# Values estimated by a neural network (not simulated directly)

CN (space group P6_3/mmc), vacant C site (VC); ML-r²SCAN+rVV10 with HSE06 band edges (remark: further charges may be stable); transition level above valence band (+1/0): 0.50 eV
Hf2ZrC2 (space group R-3m); ML-r²SCAN+rVV10; formation energy: -0.90 eV per atom
Fe2Sc3Si3 (space group Cmcm); ML-r2SCAN meta-GGA; resistivity at 300 K: 65 μΩ cm
RhTiBaP2 (space group I-4m2); ML-r2SCAN meta-GGA; plasma frequency: 2.71 eV
amorphous Al53Sr47 oxynitride with 11% N; ML-r²SCAN+rVV10 (remark: a learned potential made the glass); density: 3.81 g/cm³
amorphous Li/B-doped SiO2 (13 cation % Li and 11 cation % B); ML-r²SCAN+rVV10 (remark: a learned potential made the glass); formation energy: -2.89 eV/atom
Sr4As2Te (space group I41/amd); ML-r²SCAN+rVV10; mean electron effective mass: 0.34 electron masses
monolayer phosphorene on a Mo(111) electrode; ML-r²SCAN+rVV10 with HSE06 band edges (remark: this method failed a lab check); electron barrier: 0.85 eV
Th4Sc5Te2S2 (space group R-3m), (0001) surface; ML-r2SCAN meta-GGA; work function: 3.61 eV
Bi2ThO5 (space group Cmc21); ML-r2SCAN meta-GGA; mean linear thermal expansion at 300 K: 7.4 ppm/K
BaWO4(001)–Cu(111) interface; ML-r²SCAN+rVV10 with HSE06 band edges; electron barrier: 2.13 eV
Gd3In3O8Se2 (space group P21/m); ML-r²SCAN+U; mean electron effective mass: 0.35 electron masses
Ba2K2O3 (space group R-3m); ML-r2SCAN meta-GGA; electronic permittivity: 3.46
(1 1 0)-oriented TiBa3N surface (space group Pm-3m); ML-r2SCAN meta-GGA; work function: 2.30 eV
a-Ta14.4Si10.9Y6.7O67.9; ML-r2SCAN meta-GGA (remark: a learned potential made the glass); formation energy: -3.11 eV/atom
Al2Mn3Sr (space group P6/mmm); ML-r2SCAN meta-GGA; shear modulus: 47.1 GPa